Neural-network predictions for materials that may not exist:

ML-r2SCAN predicts that SrHgV2O7 in P63/m has a hole mass (along c) of 3.0 m_e. ML-r2SCAN+rVV10 predicts that BaRuCl6 in R-3m has a hole mass (along c) of 5.4 m_e. ML-r2SCAN predicts that Y6PtSi2S14 in P3 has a hole mass (along c) of 7.6 m_e. ML-r2SCAN+rVV10 gives Rb2CdPBr in P21/m a hole mass (along c) of 5.4 m_e.